Learned estimates of DFT results.

BaGeSiSe4 in No. 11, vacancy on the Ba sublattice, at the chemical potential limit most favorable to the defect / ML-r2SCAN+rVV10 with HSE06 band edges (remark: further charges may be stable) / ΔHf (EF = E_VBM + Eg/2): 0.67 eV
Co3Cd/amorphous Al2O3 stack / ML-r2SCAN (remark: a learned potential made the glass; this method failed a lab check) / EWF: 3.99 eV
cubic CdSe(110)/tetragonal SrS2(112) heterojunction, fit 2 / ML-r2SCAN+rVV10 with HSE06 band edges / valence band step from the substrate to the film: -0.57 eV
ZnCoS2 in I-42d / ML-r2SCAN+rVV10, without spin-orbit coupling, averaged at 300 K, over all directions / average hole effective mass: 1.67 m0
ZrSi contact to GaN(10-10) / ML-r2SCAN with HSE06 band edges (remark: this method failed a lab check) / n-type Schottky barrier height: 0.80 eV
Zr3MgN4 in No. 221 / ML-r2SCAN / formation energy per atom: -1.81 eV per atom
Pm-3m TbHg(111) on F-43m AlAs(110) / ML-r2SCAN+rVV10 with HSE06 band edges (remark: this method failed a lab check; 4f levels left out) / n-type Schottky barrier height: 0.72 eV
amorphous SiO2/HfO2 with an oxide layer of 50% Dy and 50% Hg / ML-r2SCAN (remark: a learned potential made the glass; this method failed a lab check; the HfO2 is largely crystalline) / gate threshold voltage shift: -0.663 V
melt-quenched amorphous 45ZnO·43SnO2·12GeO2 / ML-r2SCAN (remark: a learned potential made the glass) / total dielectric constant (electronic + ionic): 13.8
Mn3Ga4Fe3B2O15 in Fddd, (103) surface, from the bulk band edges / ML-r2SCAN+U / ionization energy: 5.05 eV
Y4Si2C in No. 12 / ML-r2SCAN / free-carrier plasma frequency: 2.08 eV
PtPdHf2 in No. 31, neutral vacancy on the Pt sublattice, Pt-rich / ML-r2SCAN / E_f: 3.69 eV
Ga2Te in No. 129, (112) facet / ML-r2SCAN+rVV10 / surface formation energy: 0.40 J m⁻²
ScCoSr3O6 in No. 167 / ML-r2SCAN+U / formation energy per atom: -2.95 eV per atom
C10H8V2O4 in P21 / ML-r2SCAN+rVV10 / average electron effective mass: 10.0 m0
amorphous La46Ti32Zr15Ta7 oxide / ML-r2SCAN with HSE06's shift (remark: a learned potential made the glass; this method failed a lab check) / estimated band gap energy by the Tauc method: 4.63 eV